Estimates, from a fitted model

# ML-estimated lattice constant a [Angstrom]; ML-estimated bulk modulus [gigapascals]; ML-estimated coefficient of linear thermal expansion [10⁻⁶/K]; ML-estimated volume per atom V₀ [Å³ per atom]
Rb0.93Co1.2Fe0.8F6 [Fd-3m, No. 227], 9.8, 55, 14.6, 14.51
Zr3Co3Ga4 [I-43d, No. 220], 8.1, 136, 11.0, 15.75
pyrochlore dysprosium ruthenate, 10.5, 199, 7.0, 11.91
SiCu4 [I4/m, No. 87], 7.2, 141, 16.6, 11.90
Rb3Sc2Cl9 [R-3c, No. 167], 8.4, 18.6, 27.8, 28.2
ZrPSe [P4/nmm, No. 129], 3.76, 99, 10.6, 18.82
ErTeP [I4/mmm, No. 139], 5.20, 65, 12.8, 23.8
Ti4Sn23 [Pm-3n, No. 223], 7.2, 68, 16.5, 24.2
Tb4Si2Se3O7 [I41/amd, No. 141], 9.7, 116, 9.5, 15.37
Cs2Ni18Ge17 [P31m], 8.2, 100, 15.5, 15.33
Ti3CoS6 [P-31c, No. 163], 5.89, 72, 14.7, 16.97
Ni5MgP [P4/mmm, No. 123], 3.82, 161, 12.7, 11.87
YbTeCrS6 [P-31c, No. 163], 5.88, 40.4, 13.2, 21.8
ErLuCo10 [P6/mmm], 6.6, 138, 10.9, 13.68
YMn4Zn8 [I4/mmm, No. 139], 8.6, 94, 16.3, 15.48
SrAl3Au [I4mm], 4.51, 71, 15.0, 21.2
Ba2In6Ni9 [R-3c, No. 167], 7.3, 76, 14.9, 18.62
LaCo4P9Sn3 [Im-3, No. 204], 8.1, 127, 10.0, 16.45
K0.6Rb0.4NiF3 [P4/mbm, No. 127], 4.98, 76, 18.2, 13.48
Na3H24RuCl6O12 [R-3c, No. 167], 9.5, 20.4, 24.4, 11.05
CaY2PdO5 [P4/mbm, No. 127], 6.8, 144, 10.5, 12.80
CuH4N2 [I41/acd, No. 142], 9.8, 22.4, 23.1, 8.75
LaSiRh3 [Pm-3m], 4.39, 144, 9.6, 16.74
K2RuBr6 [P4/mnc], 9.1, 15.1, 35.9, 30.4
Ga0.73Sn0.27Pd [P213], 5.97, 135, 14.7, 15.73
Sc6Ru0.9Rh0.1Te2 [P-62m, No. 189], 8.1, 75, 13.2, 21.9
MnFe9Ge4 [I4/mcm], 6.3, 139, 14.3, 12.47
EuSi3 [I4/mmm, No. 139], 6.8, 79, 14.1, 18.62
Ta0.02Nb0.98C0.982 [Fm-3m, No. 225], 4.56, 300, 7.4, 11.04
Ce7Al7Co6 [P4/mbm], 7.8, 72, 12.5, 19.28
Ca13Si6Sn8As22 [I-42m, No. 121], 8.2, 49.6, 12.9, 24.6
PbIn4I6 [P4/mnc, No. 128], 8.5, 17.6, 28.6, 37.9